a PbHfₓTi₁₋ₓO₃ (x = 0.25)/SrHfₓTi₁₋ₓO₃ (x = 0.25) heterostructure on a (001) LaScO₃ substrate was studied in an ML model of a dielectric-dependent hybrid + SOC (remark: this method failed a lab check), where its conduction band step from the first layer to the second layer equals 0.26 eV.
Within an ML model of a dielectric-dependent hybrid + SOC, an YGaO₃/SrSnₓTi₁₋ₓO₃ (x = 0.75) heterostructure on a (001) KTa₀.₅Nb₀.₅O₃ substrate (remark: this method failed a lab check) is found to have a conduction band step from the first layer to the second layer of -0.61 eV.
a KTaO₃/KₓNa₁₋ₓTaO₃ (x = 0.5) heterostructure on a (001) BaSn₀.₂₅Ti₀.₇₅O₃ substrate was studied in an ML model of a dielectric-dependent hybrid + SOC (remark: this method failed a lab check), where its conduction band step from the first layer to the second layer equals 0.12 eV.
a KNbO₃/KTaₓSb₁₋ₓO₃ (x = 0.5) heterostructure on a (001) SrTiO₃ substrate was studied in an ML model of a dielectric-dependent hybrid + SOC (remark: this method failed a lab check), where its conduction band step from the first layer to the second layer equals 1.97 eV.
a β-(InₓGa₁₋ₓ)₂O₃ (x = 0.125)/β-Al₀.₇₅In₀.₅Ga₀.₇₅O₃ heterostructure on a (010) β-AlIn₀.₅Ga₀.₅O₃ substrate was studied in an ML model of a dielectric-dependent hybrid + SOC (remark: this method failed a lab check), where its conduction band step from the first layer to the second layer equals 0.22 eV.
Within an ML model of a dielectric-dependent hybrid + SOC, a NaTaₓSb₁₋ₓO₃ (x = 0.25)/CaSnO₃ heterostructure on a (001) Ba₀.₅Pb₀.₅TiO₃ substrate (remark: this method failed a lab check) is found to have a conduction band step from the first layer to the second layer of 0.81 eV.
Within an ML model of a dielectric-dependent hybrid + SOC, Ca0.5Pb0.5HfO3/BaSnO3 on NdGaO3(001) (remark: this method failed a lab check) is found to have a conduction band step from the first layer to the second layer of -2.30 eV.
Within an ML model of a dielectric-dependent hybrid + SOC, a β-AlInₓGa₁₋ₓO₃ (x = 0.25)/β-Al₁.₅In₀.₂₅Ga₀.₂₅O₃ heterostructure on a (2̄01) β-Ga₂O₃ substrate (remark: this method failed a lab check) is found to have a conduction band step from the first layer to the second layer of 0.38 eV.
Within an ML model of a dielectric-dependent hybrid + SOC, K0.5Na0.5TaO3/CaHfO3 on PrScO3(001) (remark: this method failed a lab check) is found to have a conduction band step from the first layer to the second layer of 2.55 eV.
a β-(AlₓGa₁₋ₓ)₂O₃ (x = 0.375)/β-(AlₓGa₁₋ₓ)₂O₃ (x = 0.625) heterostructure on a (001) β-Ga₂O₃ substrate was studied in an ML model of a dielectric-dependent hybrid + SOC (remark: this method failed a lab check), where its conduction band step from the first layer to the second layer equals 0.46 eV.
Within an ML model of a dielectric-dependent hybrid + SOC, a SrTiO₃/KₓNa₁₋ₓNbO₃ (x = 0.5) heterostructure on a (001) LaInO₃ substrate (remark: this method failed a lab check) is found to have a conduction band step from the first layer to the second layer of -0.52 eV.
Within an ML model of a dielectric-dependent hybrid + SOC, a PbHfₓSn₁₋ₓO₃ (x = 0.5)/LaScO₃ heterostructure on a (001) KTaO₃ substrate (remark: this method failed a lab check) is found to have a conduction band step from the first layer to the second layer of 2.46 eV.
a SrₓCa₁₋ₓZrO₃ (x = 0.5)/Ba₀.₅Ca₀.₅Zr₀.₂₅Hf₀.₇₅O₃ heterostructure on a (001) LaInO₃ substrate was studied in an ML model of a dielectric-dependent hybrid + SOC (remark: this method failed a lab check), where its conduction band step from the first layer to the second layer equals -0.06 eV.
a β-Al₀.₂₅In₀.₅Ga₁.₂₅O₃/β-(InₓGa₁₋ₓ)₂O₃ (x = 0.125) heterostructure on a (2̄01) β-Al₁.₂₅Ga₀.₇₅O₃ substrate was studied in an ML model of a dielectric-dependent hybrid + SOC (remark: this method failed a lab check), where its conduction band step from the first layer to the second layer equals 0.05 eV.
Within an ML model of a dielectric-dependent hybrid + SOC, a β-(InₓGa₁₋ₓ)₂O₃ (x = 0.25)/β-(InₓGa₁₋ₓ)₂O₃ (x = 0.125) heterostructure on a (010) β-Al₀.₂₅Ga₁.₇₅O₃ substrate (remark: this method failed a lab check) is found to have a conduction band step from the first layer to the second layer of 0.28 eV.
Within an ML model of a dielectric-dependent hybrid + SOC, a β-(AlₓGa₁₋ₓ)₂O₃ (x = 0.625)/β-(AlₓGa₁₋ₓ)₂O₃ (x = 0.375) heterostructure on a (001) β-Al₀.₂₅Ga₁.₇₅O₃ substrate (remark: this method failed a lab check) is found to have a conduction band step from the first layer to the second layer of -0.49 eV.
an YScO₃/BiAlO₃ heterostructure on a (001) KTaO₃ substrate was studied in an ML model of a dielectric-dependent hybrid + SOC (remark: this method failed a lab check), where its conduction band step from the first layer to the second layer equals -3.13 eV.
a β-AlₓIn₁₋ₓGaO₃ (x = 0.75)/β-Al₁.₅In₀.₂₅Ga₀.₂₅O₃ heterostructure on a (001) β-Al₁.₂₅Ga₀.₇₅O₃ substrate was studied in an ML model of a dielectric-dependent hybrid + SOC (remark: this method failed a lab check), where its conduction band step from the first layer to the second layer equals 0.48 eV.
SrHfO3/Ba0.5Sr0.5Hf0.75Ti0.25O3 on Sr0.5Pb0.5SnO3(001) was studied in an ML model of a dielectric-dependent hybrid + SOC (remark: this method failed a lab check), where its conduction band step from the first layer to the second layer equals -1.53 eV.
Sr0.5Ca0.5HfO3/AgNbO3 on SrTiO3(001) was studied in an ML model of a dielectric-dependent hybrid + SOC (remark: this method failed a lab check), where its conduction band step from the first layer to the second layer equals -3.07 eV.
Within an ML model of a dielectric-dependent hybrid + SOC, a β-AlGaO₃/β-Al₁.₅In₀.₂₅Ga₀.₂₅O₃ heterostructure on a (2̄01) β-AlIn₀.₂₅Ga₀.₇₅O₃ substrate (remark: this method failed a lab check) is found to have a conduction band step from the first layer to the second layer of 0.19 eV.
Within an ML model of a dielectric-dependent hybrid + SOC, a BaₓPb₁₋ₓZrO₃ (x = 0.5)/AgTaₓNb₁₋ₓO₃ (x = 0.5) heterostructure on a (001) Ba₀.₅Pb₀.₅Hf₀.₇₅Ge₀.₂₅O₃ substrate (remark: this method failed a lab check) is found to have a conduction band step from the first layer to the second layer of -1.48 eV.
Within an ML model of a dielectric-dependent hybrid + SOC, a β-(AlₓGa₁₋ₓ)₂O₃ (x = 0.625)/β-(AlₓGa₁₋ₓ)₂O₃ (x = 0.375) heterostructure on a (001) β-Ga₂O₃ substrate (remark: this method failed a lab check) is found to have a conduction band step from the first layer to the second layer of -0.47 eV.
a PbSnₓTi₁₋ₓO₃ (x = 0.5)/NaTaₓSb₁₋ₓO₃ (x = 0.5) heterostructure on a (001) PrScO₃ substrate was studied in an ML model of a dielectric-dependent hybrid + SOC (remark: this method failed a lab check), where its conduction band step from the first layer to the second layer equals 0.34 eV.
a SrZrₓHf₁₋ₓO₃ (x = 0.25)/KTaO₃ heterostructure on a (001) LaYO₃ substrate was studied in an ML model of a dielectric-dependent hybrid + SOC (remark: this method failed a lab check), where its conduction band step from the first layer to the second layer equals -2.24 eV.
La0.5Y0.5GaO3/KNbO3 on GdScO3(001) was studied in an ML model of a dielectric-dependent hybrid + SOC (remark: this method failed a lab check), where its conduction band step from the first layer to the second layer equals -2.67 eV.
a SrZrₓTi₁₋ₓO₃ (x = 0.75)/BaₓPb₁₋ₓHfO₃ (x = 0.5) heterostructure on a (001) LaInO₃ substrate was studied in an ML model of a dielectric-dependent hybrid + SOC (remark: this method failed a lab check), where its conduction band step from the first layer to the second layer equals 0.33 eV.
a Ba₀.₅Ca₀.₅Zr₀.₅Hf₀.₅O₃/KTaO₃ heterostructure on a (001) CaHfO₃ substrate was studied in an ML model of a dielectric-dependent hybrid + SOC (remark: this method failed a lab check), where its conduction band step from the first layer to the second layer equals -1.80 eV.
a β-(InₓGa₁₋ₓ)₂O₃ (x = 0.25)/β-(AlₓIn₁₋ₓ)₂O₃ (x = 0.75) heterostructure on a (001) β-Al₀.₇₅In₀.₂₅GaO₃ substrate was studied in an ML model of a dielectric-dependent hybrid + SOC (remark: this method failed a lab check), where its conduction band step from the first layer to the second layer equals 1.14 eV.
Within an ML model of a dielectric-dependent hybrid + SOC, a KTaO₃/Y₀.₅Bi₀.₅Sc₀.₇₅Lu₀.₂₅O₃ heterostructure on a (001) PbZr₀.₇₅Sn₀.₂₅O₃ substrate (remark: this method failed a lab check) is found to have a conduction band step from the first layer to the second layer of 1.18 eV.
Within an ML model of a dielectric-dependent hybrid + SOC, a BaₓSr₁₋ₓTiO₃ (x = 0.5)/SrSnO₃ heterostructure on a (001) Sr₀.₅Ca₀.₅TiO₃ substrate (remark: this method failed a lab check) is found to have a conduction band step from the first layer to the second layer of 0.42 eV.
a Ba₀.₅Pb₀.₅Hf₀.₂₅Sn₀.₇₅O₃/BaₓSr₁₋ₓZrO₃ (x = 0.5) heterostructure on a (001) LaLuO₃ substrate was studied in an ML model of a dielectric-dependent hybrid + SOC (remark: this method failed a lab check), where its conduction band step from the first layer to the second layer equals 1.06 eV.